| compound | functional | remark | work of separation [J m⁻²] |
|---|---|---|---|
| Co2Al9(001) [P21/c]/As(0001) [R-3m] interface | ML-r2SCAN+rVV10 | this method failed a lab check | 1.36 |
| ZrC(100) [Fm-3m]/BaCu2O2(100) [I41/amd] interface | ML-r2SCAN+rVV10 | this method failed a lab check | 1.48 |